Machine-learning estimates, not calculations

1. KH(110) [Fm-3m] covered by Nb3Al2C(110) [P4132]: ML-r2SCAN+rVV10 (remark: this method failed a lab check: work of separation) ideal work of separation (W_sep) 1.2 J m⁻²
2. Sr4P2O(101) [I4/mmm] covered by MgH2(100) [P42/mnm]: ML-r2SCAN+rVV10 ideal work of separation (W_sep) 0.78 J m⁻²
3. RhTe(10-10) [P63/mmc] covered by Cr3Si(100) [Pm-3n]: ML-r2SCAN+rVV10 ideal work of separation (W_sep) 2.61 J m⁻²
4. CaHBr(001) [P4/nmm] covered by Na3AgO2(001) [Ibam]: ML-r2SCAN+rVV10 ideal work of separation (W_sep) 0.25 J m⁻²
5. P-6m2 TaN(11-20) on P-62m Pd2Ge(11-21): ML-r2SCAN+rVV10 ideal work of separation (W_sep) 3.18 J m⁻²
6. AlSb(100) [F-43m] covered by MoSi2(001) [I4/mmm]: ML-r2SCAN+rVV10 (remark: this method failed a lab check: work of separation) ideal work of separation (W_sep) 1.86 J m⁻²
7. P21/m TaSe3(001) on Pm-3m Ca3BiN(110): ML-r2SCAN+rVV10 (remark: this method failed a lab check: work of separation) ideal work of separation (W_sep) 1.11 J m⁻²
8. NaLuS2(10-14) [R-3m] covered by Pd20Te7(01-12) [R-3]: ML-r2SCAN+rVV10 (remark: this method failed a lab check: work of separation) ideal work of separation (W_sep) 0.96 J m⁻²